Surrogate-model predictions

According to ML-predicted r2SCAN+rVV10, a film of Sr3Ti2O7 (001) on Na2S (110) has an ideal work of separation of 0.46 J/m^2.

At the ML-predicted r2SCAN+rVV10 level, a film of MgPdF6 (01-12) on SnNb2O6 (100) shows an ideal work of separation of 1.63 J/m^2.

At the ML-predicted r2SCAN+rVV10 level, a film of Si (110) on Ca3SiO (001) shows an ideal work of separation of 1.96 J/m^2.

At the ML-predicted r2SCAN+rVV10 level, Im-3m Ra(110) on I4/mcm Ba3SiO5(112) (remark: this method failed a lab check: work of separation) shows an ideal work of separation of 0.58 J/m^2.

According to ML-predicted r2SCAN+rVV10, a film of ZrB12 (110) on Li2Se (110) (remark: this method failed a lab check: work of separation) has an ideal work of separation of 1.37 J/m^2.

At the ML-predicted r2SCAN+rVV10 level, a film of Ti3AlC (110) on As2Se3 (010) (remark: this method failed a lab check: work of separation) shows an ideal work of separation of 3.39 J/m^2.

At the ML-predicted r2SCAN+rVV10 level, a film of TiAl3 (001) on CoSi2 (110) shows an ideal work of separation of 3.79 J/m^2.

At the ML-predicted r2SCAN+rVV10 level, a film of Nb2GaC (0001) on Ru5Si3 (110) shows an ideal work of separation of 5.34 J/m^2.